| Compound | Space group | Functional | Imaginary part of the interband dielectric function at 1 eV |
|---|---|---|---|
| TiFeAuPt | I-4m2 | ML-DFT (r2SCAN) | 36.5 |